compound, functional, n-type Schottky barrier [eV]
Li(110) on CaO(001) (rock salt structure), ML-r²SCAN+rVV10 with HSE06 band edges, 1.3